Estimates, from a fitted model

# ML-estimated Debye temperature [K]; ML-estimated total thermal conductivity [W/(m K)]; ML-estimated mean atomic volume [Å³ per atom]
Dy2FePO7: 450 3.41 12.0
LaCo1.782Ni0.198As2: 320 9.7 17.2
BaSrGe: 190 0.79 36
Zr2.38Ni2Sn0.62: 320 11.5 17.5
Li3Ho3Ni2Sn4: 280 16.8 19.7
CaAlGe: 290 13.9 23
Cr2OsAu: 340 23.4 14.1
LiPrP2S5.95Se0.05: 260 0.97 22
Ta0.94Zr0.06: 260 34.6 18.4
Sr2In(ZnO2)4: 380 2.72 13.2
EuTc2P2 (I4/mmm, tetragonal): 310 12.7 17.7
ScBaSi3: 390 16.5 22
CeNb2Cu2Re2S11: 270 1.86 19.9
CeZn0.24V0.56Sb2: 220 1.36 25
Nb0.8Mo0.2B2: 840 68 8.9
TaAsPt (Pnma, orthorhombic): 250 3.23 16.0